Surrogate-model predictions

monoclinic HfO2, nearest-neighbor Se_O–Ca_Hf pair
functional: ML-estimated HSE06
remark: shallow levels aren't counted
transition level above valence band (+4/+2): 1.18 eV